Learned estimates of DFT results for materials that may not exist

| Formula | Space group | System | Method | Remark | Result |
|---|---|---|---|---|---|
| Ag19Te81 glass (at.%) | - | - | ML-r2SCAN+rVV10 | a learned potential made the glass | density 6.5 g/cm³ |
| triclinic B2Mg2O5 | - | As-on-O substitution, in the growth that favours it most | ML-r2SCAN with HSE06 band edges | further charges may be stable | formation energy with Fermi level in mid gap 3.8 eV |
| AgCaInS3 | P2_1/m, monoclinic | - | ML-r2SCAN+rVV10 | - | electron effective mass 0.3 electron masses |
| Fe76Ta8Si16 glass (at.%) | - | - | ML-r2SCAN | a learned potential made the glass | formation energy 0.0 eV/atom |